Rough figures, taken from calculations and perturbed at random.

Within approximate r2SCAN+rVV10 with HSE06 band edges, the conduction band offset (ZnSe2 relative to GaN) for Pa-3 ZnSe2(100) on F-43m GaN(100) comes to 0.78 eV.
This section concerns cubic GaN(110)/β-Ag2MoO4(110), whose conduction band offset (GaN relative to Ag2MoO4) in approximate r2SCAN+rVV10 with HSE06 band edges is about -0.7 eV.
The conduction band offset (Ga2O3 relative to Ca3WO6) that approximate r2SCAN+rVV10 with HSE06 band edges assigns to monoclinic Ga2O3(100)/double perovskite Ca3WO6(001) is -1.0 eV.
Approximate r2SCAN+rVV10 with HSE06 band edges | rhombohedral RbErO2(10-14)/β-ThCl4(100) (remark: 4f levels left out) | conduction band offset (RbErO2 relative to ThCl4) | 4.1 eV
Method: approximate r2SCAN+rVV10 with HSE06 band edges; property: conduction band offset (K3Bi relative to La4Ti3O12); structure: hexagonal K3Bi(0001)/rhombohedral La4Ti3O12(01-12); value: -1.10 eV.
